None of the values below was calculated or measured; each is a machine-learned estimate of what the named method would yield. Some random noise has been added.

The pairing energy (isolated neutral defects minus neutral pair, positive if bound) for Pt occupying one Ge site with the Sn-on-Ge substitution as its nearest neighbour in Ge, according to surrogate HSE06, is 0.3 eV.
The short answer is that the surrogate HSE06 association energy (energy released on pairing, with all species neutral) for substitutional Ca and Ru on the Si sublattice on neighbouring sites in Si is 1.78 eV.
The neutral binding energy (referenced to the two isolated neutral defects, positive if pairing is favoured) that surrogate HSE06 assigns to Co on a host lattice site with an extra Ni atom between lattice sites as its nearest neighbour in germanium is 1.43 eV.
The value we adopt for the surrogate HSE06 pair binding energy of substitutional Ba immediately neighbouring P on a host lattice site in Si (Fd-3m) (remark: all defects neutral) is 1.93 eV.
[surrogate HSE06] The interstitial trapping energy for germanium containing one Cu atom in an interstitial position attached to a vacancy with four C on neighbouring lattice sites (remark: all defects neutral) is 2.85 eV.
